TiPd6Bi (P4/mmm); ML-DFT-r2SCAN; enthalpy of formation: -0.43 eV atom⁻¹
PbTe₂F₆ (P2₁/c), sulfur-on-fluorine substitution; ML-DFT-HSE06 (remark: further charges may be stable); E(+/0) - E_VBM: 1.59 eV
amorphous Al76Mg21Si3 oxide; ML-DFT-r2SCAN (remark: a learned potential made the glass); zero-frequency dielectric constant: 8.5
cubic SnF₃(111) covered by δ-Ni₂Si(101); ML-r2SCAN+rVV10 (remark: this method failed a lab check); ideal work of separation: 0.74 J/m²